As2Mo2O11 (space group R-3m) | ML-HSE06 | predicted band gap Eg: 3.60 eV
SmAsO3 (space group Pnma) | ML-HSE06 (remark: 4f levels left out) | predicted band gap Eg: 4.01 eV